Machine-learning estimates, not calculations

fcc Al(111)/cubic Ca₃BiN(110) | estimated r2SCAN+rVV10 (remark: this method failed a lab check: work of separation) | work of separation: 0.9 J/m^2
orthorhombic TiSi(110)/cubic HfO₂(110) | estimated r2SCAN+rVV10 (remark: this method failed a lab check: work of separation) | work of separation: 1.5 J/m^2
I4/mcm Ba3SiO5(001) on P63mc CdSe(11-20) | estimated r2SCAN+rVV10 | work of separation: 0.9 J/m^2
B-terminated W₂B(001)–Ce(111) interface | estimated r2SCAN+rVV10 (remark: this method has passed no lab check, and failed one on pairs that react) | work of separation: 3.5 J/m^2